Learned estimates of DFT results for known or invented materials.

With ML-r²SCAN+rVV10, we obtain for spinel S₄Sc₂Zn (300 K) a lattice thermal conductivity of a polycrystal with 100 nm grains of 4.29 W/m·K.
Calculations on Pd₈Sc₇Te₈Y₂₁ in Pm with ML-DFT (r2SCAN) yield a bulk modulus −V(∂P/∂V) of 67 GPa.
With ML-r²SCAN+rVV10, we obtain for In₄MnS₈Zn in Cm a cohesion energy calculated with SO coupling of 3.64 eV/atom.
Calculations on CaF₅Sc in C2/c (300 K) with ML-DFT (r2SCAN) yield a Cv-weighted anharmonic phonon linewidth as % of frequency of 6.25.
Calculations on C4H14Br4N2Tl in P-1 with ML-r²SCAN+rVV10 yield a minimal lattice thermal conductivity (k_min) of 0.519 W/m·K.
Calculations on F₈Na₂SrTh in C2 with ML-DFT (r2SCAN) yield an E(VB) − E(VB−1) of 0.035 eV.
Calculations on AlBeS₂TeZn in Pna2₁ with ML-r²SCAN, of the electrons alone, at long wavelengths yield a birefringence magnitude of 0.075.
Calculations on ordered AuAl₀.₂Ga₀.₈ in P1̄ with ML-DFT (r2SCAN) yield a r.m.s. Fermi speed of 9.5 ×10⁵ m/s.
With ML-hybrid DFT (HSE06), we obtain for KCoO in P3 an αe of 7.5 Å³ per formula unit.
With ML-DFT (r2SCAN), we obtain for ZrW2O8 in P213 an estimated change in band gap per unit volumetric strain of -1.74 eV.
With ML-DFT (r2SCAN), we obtain for HfMg₁₄O in Amm2 a ρλ of 19.5 ×10⁻¹⁶ Ω m².
Calculations on Ba₃O₆Se in R3̄ with ML-DFT (r2SCAN) yield an estimated direct band gap of 3.60 eV.